Surrogate-model predictions for real and hypothetical materials (not simulated directly):

| Crystal | Method | Remark | Electron barrier height [eV] |
|---|---|---|---|
| amorphous Sr0.7Fe0.3O0.84N0.21 on 4H-SiC | ML-r²SCAN with hybrid band edges | a learned potential made the glass; this method failed a lab check | -0.4 |
| Ge covered by amorphous Zr0.9Ti0.1O1.22N0.52 | ML-r²SCAN with hybrid band edges | a learned potential made the glass; this method failed a lab check | 1.3 |
| GaN covered by amorphous TaO1.52N0.65 | ML-r²SCAN with hybrid band edges | a learned potential made the glass; this method failed a lab check | 0.6 |
| 4H-SiC covered by amorphous Y0.9Al0.1O1.5 | ML-r²SCAN with hybrid band edges | a learned potential made the glass; this method failed a lab check | 0.1 |
| WS2 monolayer covered by amorphous GaDyO3 | ML-r²SCAN with hybrid band edges | a learned potential made the glass; this method failed a lab check; 4f levels left out | 1.7 |
| GaN covered by amorphous Sc0.8Ge0.2O1.6 | ML-r²SCAN with hybrid band edges | a learned potential made the glass; this method failed a lab check | 1.8 |
| 4H-SiC covered by amorphous Ta2O5 | ML-r²SCAN with hybrid band edges | a learned potential made the glass; this method failed a lab check | 0.4 |
| WSe2 monolayer covered by amorphous Pr0.5Si0.5O1.07N0.46 | ML-r²SCAN with hybrid band edges | a learned potential made the glass; this method failed a lab check; 4f levels left out | 2.2 |
| GaN covered by amorphous BexZn1−xO (x = 0.7) | ML-r²SCAN with hybrid band edges | a learned potential made the glass; this method failed a lab check | 1.6 |
| 4H-SiC covered by amorphous Ti0.9Ho0.1O1.19N0.51 | ML-r²SCAN with hybrid band edges | a learned potential made the glass; this method failed a lab check; 4f levels left out | -0.9 |
| SiGe covered by amorphous In0.6Hf0.4O1.7 | ML-r²SCAN with hybrid band edges | a learned potential made the glass; this method failed a lab check | -0.2 |
| GaN covered by amorphous Zn0.6Al0.4O1.2 | ML-r²SCAN with hybrid band edges | a learned potential made the glass; this method failed a lab check | 0.7 |
| 4H-SiC covered by amorphous Al2Ti2O7 | ML-r²SCAN with hybrid band edges | a learned potential made the glass; this method failed a lab check | 0.0 |
| 4H-SiC covered by amorphous Dy0.6Ta0.4O1.9 | ML-r²SCAN with hybrid band edges | a learned potential made the glass; this method failed a lab check; 4f levels left out | 0.3 |
| MoTe2 monolayer covered by amorphous Ca0.8Ti0.2O1.2 | ML-r²SCAN with hybrid band edges | a learned potential made the glass; this method failed a lab check | 2.8 |
| GaN covered by amorphous Ti0.9Sm0.1O1.95 | ML-r²SCAN with hybrid band edges | a learned potential made the glass; this method failed a lab check; 4f levels left out | 0.7 |
| amorphous Ba0.7Ta0.3O1.45 on GaN | ML-r²SCAN with hybrid band edges | a learned potential made the glass; this method failed a lab check | 1.5 |
| Si3Ge covered by amorphous Y2Ge2O7 | ML-r²SCAN with hybrid band edges | a learned potential made the glass; this method failed a lab check | 1.3 |
| Ge covered by amorphous Zr0.9Dy0.1O1.95 | ML-r²SCAN with hybrid band edges, after melting in r²SCAN | this method failed a lab check; 4f levels left out | 2.2 |
| amorphous InNbO4 on GaN | ML-r²SCAN with hybrid band edges | a learned potential made the glass; this method failed a lab check | 0.3 |
| MoS2 monolayer covered by amorphous Zr0.9Al0.1O1.95 | ML-r²SCAN with hybrid band edges | a learned potential made the glass; this method failed a lab check | 1.9 |
| 4H-SiC covered by amorphous Si0.9Al0.1O0.43N1.01 | ML-r²SCAN with hybrid band edges | a learned potential made the glass; this method failed a lab check | 1.8 |
| amorphous Sc0.9Al0.1O1.5 on monolayer MoS2 | ML-r²SCAN with hybrid band edges | a learned potential made the glass; this method failed a lab check | 2.8 |
| GaN covered by amorphous Pr0.9Hf0.1O0.94N0.4 | ML-r²SCAN with hybrid band edges | a learned potential made the glass; this method failed a lab check; 4f levels left out | 0.7 |
| GaSb covered by amorphous Zr0.7La0.3O1.85 | ML-r²SCAN with hybrid band edges | a learned potential made the glass; this method failed a lab check | 2.0 |
| 3C-SiC covered by amorphous Ca0.6Si0.4O1.02N0.25 | ML-r²SCAN with hybrid band edges | a learned potential made the glass; this method failed a lab check | 2.7 |
| amorphous LaPO4 on GaN | ML-r²SCAN with hybrid band edges | a learned potential made the glass; this method failed a lab check | 3.4 |
| 4H-SiC covered by amorphous Ga0.8Sc0.2O1.5 | ML-r²SCAN with hybrid band edges | a learned potential made the glass; this method failed a lab check | -0.6 |
| 4H-SiC covered by amorphous Ca0.7Al0.3O0.84N0.21 | ML-r²SCAN with hybrid band edges | a learned potential made the glass; this method failed a lab check | -0.3 |
| GaN covered by amorphous FeNdO3 | ML-r²SCAN with hybrid band edges | a learned potential made the glass; this method failed a lab check; 4f levels left out | 1.3 |
| 4H-SiC covered by amorphous Ga0.7La0.3O1.5 | ML-r²SCAN with hybrid band edges | a learned potential made the glass; this method failed a lab check | -0.3 |
| 4H-SiC covered by amorphous BO0.6N0.6 | ML-r²SCAN with hybrid band edges | a learned potential made the glass; this method failed a lab check | 3.1 |